Machine-learning estimates, not calculations

| formula | method | remark | result |
|---|---|---|---|
| P4/mmm PdHg(101) on P-6m2 TaN(11-20) | ML-r²SCAN+rVV10 | - | work of separation per unit area 2.6 J m⁻² |
| film of orthorhombic Pd3S (001) on cubic LiCl (100) | ML-r²SCAN+rVV10 | this method failed a lab check: work of separation | work of separation per unit area 0.65 J m⁻² |
| P6/mmm SrPd5(0001) on Pm-3m LaMg(100) | ML-r²SCAN+rVV10 | - | work of separation per unit area 4 J m⁻² |
| film of tetragonal MoSi2 (001) on tetragonal SrNb4O6 (001) | ML-r²SCAN+rVV10 | - | work of separation per unit area 1.28 J m⁻² |
| film of antifluorite K2Te (111) on trigonal GaPO4 (0001) | ML-r²SCAN+rVV10 | - | work of separation per unit area 1.25 J m⁻² |
| Mg (0001) in contact with Ca-ended orthorhombic perovskite-type CaSnO3 (010) | ML-r²SCAN+rVV10 | this method failed a lab check: a work of adhesion's change between two substrates | interface separation energy 1.05 J m⁻² |
| film of rhombohedral Ga2O3 (01-12) on cubic Sc4C3 (100) | ML-r²SCAN+rVV10 | - | work of separation per unit area 2.81 J m⁻² |
| film of TiSi2 (111) (Fddd) on tetragonal Nb3Si2 (100) | ML-r²SCAN+rVV10 | - | work of separation per unit area 3.56 J m⁻² |
| film of L12 VIr3 (100) on monoclinic Ga2O3 (100) | ML-r²SCAN+rVV10 | this method failed a lab check: work of separation | work of separation per unit area 1.56 J m⁻² |
| film of bcc Nb (100) on tetragonal HfH2 (112) | ML-r²SCAN+rVV10 | - | work of separation per unit area 3.57 J m⁻² |
| film of tetragonal TiAl (110) on hexagonal InN (10-10) | ML-r²SCAN+rVV10 | this method failed a lab check: work of separation | work of separation per unit area 2.58 J m⁻² |
| CuZn(110) on Ta-ended TaN(0001) (ε-TaN structure) | ML-r²SCAN+rVV10 | this method has passed no lab check, and failed one on pairs that react | interface separation energy 4.92 J m⁻² |
| P63/mmc Lu(10-10) on Pbam Y4C5(110) | ML-r²SCAN+rVV10 | - | work of separation per unit area 2.38 J m⁻² |
| film of cubic GaN (110) on tetragonal TlInSe2 (110) | ML-r²SCAN+rVV10 | - | work of separation per unit area 0.79 J m⁻² |
| Fm-3m Co(100) on F-43m GaP(110) | ML-r²SCAN+rVV10 | this method failed a lab check: work of separation | work of separation per unit area 2.78 J m⁻² |
| film of cubic SrHg (111) on orthorhombic SrZnO2 (001) | ML-r²SCAN+rVV10 | this method failed a lab check: work of separation | work of separation per unit area 1.31 J m⁻² |
| Pm-3n Mo3Ga(110) on P21/m HfS3(001) | ML-r²SCAN+rVV10 | this method failed a lab check: work of separation | work of separation per unit area 2.82 J m⁻² |
| Ag (001) in contact with Mn5Si3-type Ti5Si3 (10−10) | ML-r²SCAN+rVV10 | this method has passed no lab check, and failed one on pairs that react | interface separation energy 2.46 J m⁻² |
| P4/mmm K2PtCl4(111) on P63mc GaN(10-10) | ML-r²SCAN+rVV10 | - | work of separation per unit area 0.46 J m⁻² |
| film of fluorite-type PrH2 (111) on bcc W (110) | ML-r²SCAN+rVV10 | - | work of separation per unit area 2.74 J m⁻² |
| Fm-3m Pt(110) on Immm V3B4(001) | ML-r²SCAN+rVV10 | - | work of separation per unit area 5.28 J m⁻² |
| film of cubic Fe4N (100) on δ-Ni2Si (001) | ML-r²SCAN+rVV10 | - | work of separation per unit area 4.65 J m⁻² |
| film of hexagonal PdTe (10-10) on 2H-AgAlO2 (10-10) | ML-r²SCAN+rVV10 | this method failed a lab check: work of separation | work of separation per unit area 0.45 J m⁻² |
| film of cubic ZrMo2 (100) on cubic ScSe (100) | ML-r²SCAN+rVV10 | - | work of separation per unit area 2.63 J m⁻² |
| film of cubic NiMnSb (111) on hexagonal GaS (0001) | ML-r²SCAN+rVV10 | this method failed a lab check: work of separation | work of separation per unit area 0.79 J m⁻² |
| P6/mmm LaGa2(10-11) on Fm-3m ZrO2(110) | ML-r²SCAN+rVV10 | this method failed a lab check: work of separation | work of separation per unit area 1.22 J m⁻² |
| film of cubic LiZn (100) on cubic TiN (100) | ML-r²SCAN+rVV10 | - | work of separation per unit area 2.03 J m⁻² |
| film of L12 NbIr3 (110) on tetragonal Ir3Si (001) | ML-r²SCAN+rVV10 | - | work of separation per unit area 5.36 J m⁻² |
| film of orthorhombic IrSi (101) on bcc V (100) | ML-r²SCAN+rVV10 | - | work of separation per unit area 4.35 J m⁻² |
| P-3m1 Tm2O2S(01-11) on P-3m1 SrMg2N2(10-11) | ML-r²SCAN+rVV10 | - | work of separation per unit area 1.37 J m⁻² |
| film of cubic GaSb (111)B on tetragonal BaSe3 (100) | ML-r²SCAN+rVV10 | - | work of separation per unit area 1.17 J m⁻² |
| Ce(111) on BeO(11−20) (wurtzite structure) | ML-r²SCAN+rVV10 | this method failed a lab check: a work of adhesion's change between two substrates | interface separation energy 1.06 J m⁻² |